Surrogate-model predictions

[ML-predicted r2SCAN+rVV10] P4/mmm PdHg(101) on I-4 Ni3P(100): work of separation = 2.37 J/m²
[ML-predicted r2SCAN+rVV10] cubic Ir2P(110) covered by hexagonal Zr5Si3(10-10): work of separation = 4.55 J/m²
[ML-predicted r2SCAN+rVV10] orthorhombic YGe(010) covered by orthorhombic NiGe(101): work of separation = 2.62 J/m²
[ML-predicted r2SCAN+rVV10] rhombohedral Ga3PO7(11-20) covered by cubic HfN(100) (remark: this method failed a lab check: work of separation): work of separation = 3.35 J/m²
[ML-predicted r2SCAN+rVV10] Pm-3m ScPt3(110) on Fd-3m MgAl2O4(100) (remark: this method failed a lab check: work of separation): work of separation = 2.18 J/m²
[ML-predicted r2SCAN+rVV10] trigonal Sm2O2S(0001) covered by tetragonal Ti5Si4(100) (remark: this method failed a lab check: work of separation): work of separation = 2.16 J/m²
[ML-predicted r2SCAN+rVV10] Cu(001)/Ta-terminated Ta2AlC(0001) interface (remark: this method has passed no lab check, and failed one on pairs that react): work of separation = 4.62 J/m²
[ML-predicted r2SCAN+rVV10] Ir(001) on Li3PO4(010) (lithiophosphate structure) (remark: this method failed a lab check: a work of adhesion's change between two substrates): work of separation = 1.03 J/m²
[ML-predicted r2SCAN+rVV10] cubic Au(110) covered by orthorhombic RuB2(110): work of separation = 2.68 J/m²
[ML-predicted r2SCAN+rVV10] tetragonal ZnAl2Se4(100) covered by tetragonal Ag2ZnSnS4(001): work of separation = 0.37 J/m²
[ML-predicted r2SCAN+rVV10] F-43m YNiSb(110) on F-43m CdTe(110): work of separation = 1.56 J/m²
[ML-predicted r2SCAN+rVV10] AgMg(110)/Pd-terminated PdCoO2(0001) interface (remark: this method has passed no lab check, and failed one on pairs that react): work of separation = 3.82 J/m²
[ML-predicted r2SCAN+rVV10] rhombohedral Ba3V2O8(0001) covered by cubic LiGa(111) (remark: this method failed a lab check: work of separation): work of separation = 0.88 J/m²
[ML-predicted r2SCAN+rVV10] hexagonal WN(0001) covered by hexagonal Zr(10-11): work of separation = 5.56 J/m²
[ML-predicted r2SCAN+rVV10] tetragonal TiH2(101) covered by cubic Al(111): work of separation = 1.75 J/m²
[ML-predicted r2SCAN+rVV10] cubic ZrIr3(111) covered by cubic YIr2(111): work of separation = 4.68 J/m²
[ML-predicted r2SCAN+rVV10] tetragonal ZnP2(001) covered by cubic ScB12(100) (remark: this method failed a lab check: work of separation): work of separation = 2.46 J/m²
[ML-predicted r2SCAN+rVV10] cubic KMgH3(100) covered by orthorhombic ZrGe(001) (remark: this method failed a lab check: work of separation): work of separation = 0.58 J/m²
[ML-predicted r2SCAN+rVV10] Fm-3m CoSi2(111) on Pm-3m TmIn3(111): work of separation = 2.28 J/m²
[ML-predicted r2SCAN+rVV10] C2/c Cu6Sn5(100) on Fm-3m Pb(110): work of separation = 1.31 J/m²
[ML-predicted r2SCAN+rVV10] rhombohedral RbErS2(10-11) covered by tetragonal PaAs2(001) (remark: this method failed a lab check: work of separation): work of separation = 0.56 J/m²
[ML-predicted r2SCAN+rVV10] cubic TiCoSb(110) covered by cubic V(110) (remark: this method failed a lab check: work of separation): work of separation = 4.44 J/m²
[ML-predicted r2SCAN+rVV10] tetragonal AgInS2(110) covered by tetragonal CuAl2(110) (remark: this method failed a lab check: work of separation): work of separation = 1.29 J/m²
[ML-predicted r2SCAN+rVV10] orthorhombic Ru5Si3(010) covered by cubic PaAs(100): work of separation = 3.43 J/m²